Please note that all values here are machine-learned estimates of the indicated method's results, not actual calculations or measurements. Some random noise has been added.

ML-predicted r²SCAN+rVV10 relaxed work of adhesion for the Bi(0001)/Sc-terminated ScB$_2$(0001) (aluminium diboride type) boundary decorated with H at 1.29 monolayer coverage (remark: this method has passed no lab check, and failed one on pairs that react): 0.8 J/m².
Here the work of separation (relaxed separated slabs minus the joined interface, per unit area, with the impurity on its preferred side) for the AgMg(110)/In$_2$O$_3$(110) (bixbyite structure) junction incorporating 6.2 atoms of N per square nanometre (remark: this method failed a lab check: a work of adhesion's change between two substrates) is given by ML-predicted r²SCAN+rVV10 as 1.16 J/m².
Result for the interface between Ir(111) and La$_2$O$_3$(0001) (A-type sesquioxide type) containing 0.44 ML of B (remark: not checked against measurements), ML-predicted r2SCAN level, relaxed adhesion energy (work per area to split the interface, minimized over which surface keeps the impurity): about 2.3 J/m².
For a system consisting of the Mo(110)/LaOCl(001) (matlockite type) junction incorporating 4.8 atoms of N per square nanometre (remark: not checked against measurements), the ML-predicted r2SCAN relaxed adhesion energy (work per area to split the interface, minimized over which surface keeps the impurity) is 0.6 J/m².
As for an overlayer of Na(110) on Ru-terminated RuSi(111) (caesium chloride type) with Mn at an areal density of 12.3 nm^-2 at the buried interface (remark: not checked against measurements), the relaxed separation work with ML-predicted r2SCAN comes out at about 1.6 J/m².
According to ML-predicted r2SCAN, the relaxed separation work (lower of the values for leaving the impurity on the film or on the substrate) for RuAl(110) in contact with NiGe(011) (MnP type) across an interface containing N at a dose of 5.6e14 cm^-2 (remark: not checked against measurements) equals 1.7 J/m².
For Sn(100) on HfO$_2$(001) (baddeleyite structure) with 0.42 ML of C where the two meet (remark: this method failed a lab check: a work of adhesion's change between two substrates), we find the ML-predicted r²SCAN+rVV10 work of separation after relaxation to be 0.6 J/m².
The short answer is that the ML-predicted r2SCAN work of adhesion (energy per area to part the interface into relaxed surfaces, leaving the impurity where the energy is lower) for a layer of Au(001) on a substrate of PtCoO$_2$(01-12) (delafossite type) with S impurities at 2.3e14 cm⁻² sandwiched between them (remark: not checked against measurements) is about 0.9 J/m².
For the Cu(111)/YTaO$_4$(010) (M′-fergusonite type) boundary decorated with 11.2 atoms/nm² of B (remark: this method failed a lab check: a work of adhesion's change between two substrates), the relaxed work of adhesion at the ML-predicted r²SCAN+rVV10 level of theory is 0.8 J/m².
Method: ML-predicted r²SCAN+rVV10; property: relaxed separation energy per unit area; structure: HfO$_2$(101) (tetragonal zirconia structure) coated with Ir(111), with 1.1e15 Cl atoms per square centimetre at the boundary (remark: this method failed a lab check: a work of adhesion's change between two substrates); value: about 1.03 J/m².
